However they are worded, all statements below give machine-learned estimates of the named method's results, not calculations or measurements. Some random noise has been added.

The estimated r2SCAN separation energy per unit area (after relaxation, impurity kept on the side that minimizes the energy) for the Ir(111)/ZnO(10-10) (wurtzite type) junction incorporating a sheet density of 1.4e15 titanium atoms per cm² (remark: not checked against measurements) is about 3.1 J m-2.
For the work of separation after relaxation of Ir(001) on Nb2C(01-11) (anti-CdI2 type) with nitrogen at 10.7 atoms per nm² trapped beneath the film (remark: not checked against measurements), estimated r2SCAN yields about 2.0 J m-2.
Next is TaN(110) (rock salt structure) coated with CuAu(101), with hydrogen impurities at 6.1e14 cm⁻² at the boundary (remark: this method has passed no lab check, and failed one on pairs that react), where estimated r2SCAN+rVV10 puts the work of separation after relaxation at 1.4 J m-2.
For TaN-terminated TaN(0001) (ε-TaN structure) coated with Na(110), with 8.6 atoms of magnesium per square nanometre at the boundary (remark: not checked against measurements), the estimated r2SCAN interfacial work of separation (both surfaces relaxed, impurity retained by the one that binds it more strongly) is 0.86 J m-2.
In this work, the relaxed work of adhesion for Cr(110) on B-terminated ScB2(11-21) (aluminium diboride type) with nitrogen at a coverage of 2/3 ML between them (remark: this method has passed no lab check, and failed one on pairs that react) at the estimated r2SCAN+rVV10 level is 3.5 J m-2.
The relaxed separation work obtained with estimated r2SCAN+rVV10 for Al3Sc(111) on TiSi2(111) (C49 structure) with 8.7 nitrogen atoms per square nanometre where the two meet (remark: this method has passed no lab check, and failed one on pairs that react) is 1.3 J m-2.
Modelling a layer of Pd(001) on a substrate of BaO-terminated BaTiO3(001) (cubic perovskite type) with phosphorus at 11.3 atoms per nm² sandwiched between them (remark: this method failed a lab check: a work of adhesion's change between two substrates) with estimated r2SCAN+rVV10, one finds that the relaxed separation work is 1.06 J m-2.
For the Co(0001)-on-Al-terminated Ti2AlN(0001) (211 MAX type) interface carrying 0.38 ML of aluminum (remark: this method has passed no lab check, and failed one on pairs that react), we find the estimated r2SCAN+rVV10 relaxed separation work (lower of the values for leaving the impurity on the film or on the substrate) to be 2.1 J m-2.
Based on estimated r2SCAN, the relaxed separation work (lower of the values for leaving the impurity on the film or on the substrate) for an interface holding oxygen at 4.6 atoms per nm² between Cu(111) and HfO2(-111) (baddeleyite structure) (remark: not checked against measurements) is estimated at 1.1 J m-2.
Entry for the Ag(001)/Ti2N(101) (anti-rutile type) junction incorporating 10.5 atoms of zirconium per square nanometre (remark: this method has passed no lab check, and failed one on pairs that react): estimated r2SCAN+rVV10 work of separation after relaxation = 3.2 J m-2.
Note on In(101) on Al-terminated AlB2(0001) (aluminium diboride type) with 5.7 atoms/nm² of boron between them (remark: not checked against measurements): work of separation (relaxed, with the impurity staying on whichever surface gives the lower energy) with estimated r2SCAN is 0.75 J m-2.
Here the relaxed work of separation for a film of Pt(001) on Li2O(110) (antifluorite type) with 2.3 atoms/nm² of sulfur at the interface (remark: not checked against measurements) is given by estimated r2SCAN as about 0.93 J m-2.
We consider Pd(111) on ZrO2(101) (tetragonal zirconia structure) with 1.1e15 atoms/cm² of boron where the two meet (remark: this method failed a lab check: a work of adhesion's change between two substrates), for which the estimated r2SCAN+rVV10 relaxed work of separation (impurity left on the energetically preferred surface) is about 2.1 J m-2.
For the relaxed film-substrate work of separation of the Mo(110)/La2O3(0001) (A-type sesquioxide type) boundary decorated with hydrogen at an areal density of 2.8 nm^-2 (remark: this method failed a lab check: a work of adhesion's change between two substrates), estimated r2SCAN+rVV10 yields 1.4 J m-2.
